Estimates for ideal, clean interfaces

trigonal AgScSe2(10-12)/tetragonal SnO2(101) interface
functional: estimated r2SCAN+rVV10
work of separation (WoS): 1.5 J/m2

tetragonal NbPd3(112)/orthorhombic RuB2(100) interface
functional: estimated r2SCAN+rVV10
work of separation (WoS): 4.2 J/m2

cubic V3Si(100)/trigonal SiO2(01-11) interface
functional: estimated r2SCAN+rVV10
remark: this method failed a lab check: work of separation
work of separation (WoS): 2.3 J/m2

tetragonal BaS3(001)/tetragonal Ba2HfS4(001) interface
functional: estimated r2SCAN+rVV10
work of separation (WoS): 0.4 J/m2

Fm-3m ErAs(100) on Ama2 Sr2SnS4(100)
functional: estimated r2SCAN+rVV10
remark: this method failed a lab check: work of separation
work of separation (WoS): 0.5 J/m2

cubic HfC(100)/cubic LaSn3(110) interface
functional: estimated r2SCAN+rVV10
work of separation (WoS): 1.6 J/m2

rhombohedral Ti5Al2C3(0001)/hexagonal Mg(10-11) interface
functional: estimated r2SCAN+rVV10
work of separation (WoS): 2.6 J/m2

tetragonal HfSiS(001)/antifluorite Na2Te(111) interface
functional: estimated r2SCAN+rVV10
remark: this method failed a lab check: work of separation
work of separation (WoS): 0.3 J/m2

rhombohedral Pd20Te7(01-12)/trigonal IrGe4(10-10) interface
functional: estimated r2SCAN+rVV10
work of separation (WoS): 2.5 J/m2

Pm-3n Nb3Ge(100) on I4/m Hf5Te4(100)
functional: estimated r2SCAN+rVV10
work of separation (WoS): 2.5 J/m2

I4/m Ta4N5(001) on Fm-3m SnTe(100)
functional: estimated r2SCAN+rVV10
remark: this method failed a lab check: work of separation
work of separation (WoS): 1.2 J/m2

orthorhombic BaTiO3(100)/hexagonal GdInO3(10-10) interface
functional: estimated r2SCAN+rVV10
work of separation (WoS): 1.9 J/m2

hexagonal Pm(0001)/cubic HfRu(110) interface
functional: estimated r2SCAN+rVV10
work of separation (WoS): 3.2 J/m2

pyrite-type PdAs2(110)/cubic ZrMo2(110) interface
functional: estimated r2SCAN+rVV10
work of separation (WoS): 3.8 J/m2

P212121 Ag2GeO3(001) on P21/m ZrSe3(001)
functional: estimated r2SCAN+rVV10
work of separation (WoS): 0.7 J/m2

La(111)–orthorhombic perovskite-structured LaGaO3(010) interface
functional: estimated r2SCAN+rVV10
remark: this method failed a lab check: a work of adhesion's change between two substrates
interfacial cleavage energy: 3.4 J/m2

hexagonal VB2(10-12)/tetragonal GeO2(110) interface
functional: estimated r2SCAN+rVV10
remark: this method failed a lab check: work of separation
work of separation (WoS): 2.2 J/m2

monoclinic Pd7Se2(100)/hexagonal Ta2GaC(0001) interface
functional: estimated r2SCAN+rVV10
work of separation (WoS): 4.3 J/m2

I-42d CuAlTe2(110) on Fm-3m GeTe(110)
functional: estimated r2SCAN+rVV10
work of separation (WoS): 0.7 J/m2

cubic CoSi2(110)/pyrochlore Bi2Ir2O7(110) interface
functional: estimated r2SCAN+rVV10
work of separation (WoS): 3 J/m2

hexagonal NiAs(10-10)/orthorhombic In4Te3(010) interface
functional: estimated r2SCAN+rVV10
remark: this method failed a lab check: work of separation
work of separation (WoS): 0.4 J/m2

rhombohedral NiCl2(0001)/tetragonal CuInSe2(101) interface
functional: estimated r2SCAN+rVV10
work of separation (WoS): 0.2 J/m2

tetragonal ZrSiS(001)/fcc Pt(111) interface
functional: estimated r2SCAN+rVV10
work of separation (WoS): 1.9 J/m2

Sc(0001)–Zr-terminated aluminium diboride-structured ZrB2(0001) interface
functional: estimated r2SCAN+rVV10
remark: this method has passed no lab check, and failed one on pairs that react
interfacial cleavage energy: 3.4 J/m2